Properties predicted by machine learning for materials that may not exist.

Within ML-r2SCAN+rVV10 with HSE06 band edges, P on S's site in Mg3AlIn3Ga2S12 (P4122) (in the growth that favours it most) (remark: further charges may be stable) is found to have a formation energy with the Fermi level at midgap of 1.47 eV.

Within ML-r2SCAN with HSE06 band edges, N_P in iridium triphosphide (Im3̄) (under the most favorable growth conditions for the defect) (remark: further charges may be stable) is found to have a formation energy with the Fermi level at midgap of 2.81 eV.